Surrogate-model predictions for possibly hypothetical materials (not first-principles results).

At the ML-DFT-r2SCAN level, Ge4 La2 Ni3 Ru1 (space group P321) shows a reflectivity at 633 nm of 51.3 %. At the ML-DFT-r2SCAN level, Ca2 Rh1 Zn12 (space group P4/mmm) shows a reflectivity at 633 nm of 75.9 %.